PtSn2 (111) [Fm-3m]/ZrSiO4 (100) [I41/amd], coincidence cell 3; ML-r2SCAN+rVV10 with HSE06 band edges (remark: this method failed a lab check); p-SBH 4.60 eV
Zr (10-11) [P63/mmc]/BaSrTi2O6 (110) [I4mm] [perovskite (100)]; ML-r2SCAN+rVV10 with HSE06 band edges (remark: this method failed a lab check); p-SBH 3.21 eV
Ni3P (110) [I-4]/TiO2 (112) [I41/amd]; ML-r2SCAN+rVV10 with HSE06 band edges (remark: this method failed a lab check); p-SBH 3.33 eV
AuSn4 (001) [Ccce]/AlN (10-10) [P63mc]; ML-r2SCAN+rVV10 with HSE06 band edges (remark: this method failed a lab check); p-SBH 2.90 eV